S6Mo (P-4m2), (102) surface by ML-BEEF-vdW, on RPBE's structures → BEEF-vdW adsorption energy of CO -0.38 eV
Ag2 F12 Hf1 Na2 Zr1 (P2$_1$, no. 4) by ML-DFT-HSE06 → estimated band gap 5.02 eV
Al2 S4 Sn1 (P4mm, no. 99) by ML-DFT-r2SCAN (remark: without LO-TO splitting) → highest optical phonon frequency at Γ 497 cm-1
amorphous Hf19Ge17Te55Se9 by ML-r²SCAN with HSE06's shift (remark: a learned potential made the glass; this method failed a lab check) → estimated Tauc bandgap E$_g$ 0.98 eV
O6 Sn3 W1 (C2/c, no. 15), interstitial H atom by an ML model of the study of a defect (r²SCAN+rVV10, against HSE06's band edges) (remark: further charges may be stable) → defect formation enthalpy at mid-gap E$_F$ under the growth conditions most favourable to the defect 0.76 eV
N2 Sr1 Zn2 (P$\bar{3}$m1, no. 164), interchange of one Zn atom and one Sr atom, charge: 0 by ML-DFT-r2SCAN → ΔE for site exchange of a nearby atom pair 3.43 eV
Ir5PtZn2 (I4/mmm), neutral Ir vacancy, Ir-rich by ML-DFT-r2SCAN → E$_f$ 0.99 eV
Ca3 Co1 In2 N5 (Cmcm, no. 63) by ML-DFT-r2SCAN → enthalpy of formation -0.52 eV/atom
double-layer NiI$_2$ by ML-r²SCAN+rVV10 (remark: this method failed a lab check) → separation work 0.228 J/m²
Cmc2$_1$ Ag$_2$GeS$_3$(100) grown on I$\bar{4}$2d AgInS$_2$(101) by ML-r²SCAN+rVV10 (remark: this method failed a lab check) → interface separation energy 0.44 J/m²
Hf2 N4 Ti1 (Pbam, no. 55) by ML-DFT-HSE06 → enthalpy of formation -1.64 eV/atom
Ga2Ge2O7 (C2/m), Ge and Ga on each other's sites, charge: 0 by ML-DFT-r2SCAN → ΔE for site exchange of a nearby atom pair 1.18 eV
a-Se$_{0.48}$Sb$_{0.32}$B$_{0.11}$Al$_{0.09}$ by ML-DFT-HSE06 (remark: a learned potential made the glass) → estimated band gap (tail states excluded) 1.88 eV
a-Zr$_{0.4}$Al$_{0.37}$Hf$_{0.18}$Y$_{0.05}$O$_{1.79}$ by ML-r²SCAN+rVV10 (remark: a learned potential made the glass) → material density 5.59 g/cm3
Gd1 O4 Ta1 (C2/c, no. 15) by ML-DFT-r2SCAN → direction-averaged coefficient of linear thermal expansion (CLTE) at room temperature 8.8 10⁻⁶/K
a-Si$_{0.72}$Ta$_{0.28}$O$_{2.14}$ by an ML model of a learned potential → mass density ρ$_m$ 3.54 g/cm3